Rough figures, taken from calculations and perturbed at random

With approximate r2SCAN, we obtain for W on Co moving with a neighbouring V_Co in CoSi2 (fluorite-type) a kinetic barrier to long-range diffusion (in all three dimensions) of 2.8 eV.